Task: estimate the ML-r2SCAN+rVV10 shifted to the HSE06 gap result for Cs4AuI2Br in P2/m.
Answer: α_direct at λ = 589 nm 0.0 per μm

Q: What does ML-r2SCAN+rVV10 shifted to the HSE06 gap give for Na2Ag2ZrS4 in I-42m, no. 121?
A: The absorption threshold for vertical transitions at α = 10 μm⁻¹ is 3.80 eV.